Estimates, from a fitted model

Columns: ML-estimated incompressibility [GPa]; ML-estimated total thermal conductivity [W/(m K)]; ML-estimated Debye temperature [K]
Si3Ni5, 189 20.7 462
Sc3NB, 137 26.2 661
LaCu3Te4, 57 11.7 201
monoclinic NaAl(CO3)2 (#15), 76 4.50 612
Sb3O, 48.4 1.67 214
Ho6CrP2, 71 1.82 251
Ti2MnN, 175 19.8 556
Li2N2, 47.1 26.5 576